Approximate values from a learned model for real and hypothetical materials.

Formula; Symmetry; System; Functional; Energy cost of swapping two nearby atoms [eV]
Ti6VIr5; Immm; Ti and Ir on each other's sites, charge: 0; ML-r2SCAN; 0.95
TaTi6Al2Zn9; P4/mmm; paired Ta-on-Zn and Zn-on-Ta antisites, charge: 0; ML-r2SCAN; 0.98